Approximate values: calculated results with some random noise added.

The approximate HSE06 result for the binding energy (positive if they attract) (between neutral defects) of the Ga-vacancy pair (Ga_Zn–V_O) in InGaZnO4 (P2/m, monoclinic, ordered arrangement of the alloy atoms) is about -0.36 eV.
Applied to Al on Zr's site next to Ga on Zr's site in monoclinic ZrO2 (P21/c), approximate HSE06 gives the transition level above valence band (0/-2) as 1.49 eV.
Entry for the Ti-H pair (Ti_Mg–H_i) in MgO: approximate PBE0 transition level above valence band (0/-1) = 6.4 eV.
Modelling a bilayer with CaI2 on top of SbI3 with approximate r2SCAN+rVV10 with HSE06 band edges, one finds that the electron barrier from the lower sheet into the upper is about 1.69 eV.
The approximate r2SCAN (Ansatz, on a learned potential's structure, mesh ang: 32) value of the segregation energy per defect for the (10-12) ruthenium grain boundary containing an interstitial carbon impurity in cavity 2 is about -1.0 eV.
Method: approximate r2SCAN; property: segregation energy (from the interior of GaAs); structure: Ge in place of Ga or In at the interface of In0.25Ga0.75As on GaAs(001) (1.56×10¹⁴ per cm²); value: about -0.1 eV.
When V_Pt-mediated Cu_Pt diffusion in Pt is treated with approximate r2SCAN, the solute-vacancy binding energy (positive if they attract) is about -0.07 eV.
At the approximate r2SCAN+rVV10 with HSE06 band edges level, the valence offset (film less substrate) for an AlF3(01-12)/K2PdCl4(001) heterostructure is -8.4 eV.
System: P substituting for Ge in the amorphous Ti0.50(Si,Ge)0.50 contact film on Si0.5Ge0.5 (site 6 with 5 Ti, 1 Ge and 1 Si neighbors, wide sample 4); functional: approximate HSE06 (VASP, unrelaxed, spin: True); shift of the electron barrier: 0.04 eV.
At the approximate r2SCAN level, the migration barrier (along [0 1 0]) for N migration by the interstitial mechanism in Al2O3 (C2/m, θ-phase, charge -3) is about 1.31 eV.
The approximate r2SCAN data give the energy relative to the main interface site (in place of Ga, in the second atomic layer of GaAs) for the In-on-Al or In-on-Ga substitutional defect at the interface of AlAs on (001) GaAs (areal density 1.56 × 10¹⁴ cm⁻²) as 0.1 eV.
Within approximate r2SCAN, the segregation energy (from the interior of Si) for Te_Ge or Te_Si at the interface between Si and the Si0.75Ge0.25(001) substrate (areal density 1.66 × 10¹⁴ cm⁻²) (remark: the alloy is an ordered stand-in) comes to about -0.07 eV.
Within the approximate r2SCAN+rVV10 approximation, the unrelaxed work of separation for ML Bi2Se3 supported on Cu(100) (remark: the sheet didn't stay whole) takes the value 1.31 J/m².
The predicted upper bound on the migration barrier (in all three dimensions) for Ga_i migration in rhombohedral LiTaO3 (triply positive), using approximate r2SCAN, is 2.64 eV.
[approximate r2SCAN] The segregation energy (from the interior of In0.5Ga0.5P) for the Mg-on-Ga or Mg-on-In substitutional defect at the interface of In0.5Ga0.5P on (001) GaAs (areal density 0.78 × 10¹⁴ cm⁻²) is -0.06 eV.
The segregation energy per defect obtained with approximate r2SCAN for the Σ17(410) Mo GB with O_Mo at the loose site is -0.22 eV.
At the approximate HSE06 level, the binding energy (positive if they attract) (between neutral defects) for the Ge-Sn pair (Ge_C–Sn_C) in C (Fd-3m, cubic) (remark: Ge_C–Sn_C(0) may not be converged) is -3.8 eV.
The approximate HSE06 result for the binding energy (positive if they attract) (between neutral defects) of a vacancy of O next to a vacancy of O in HfSiO4 (I41/amd) is 0.36 eV.
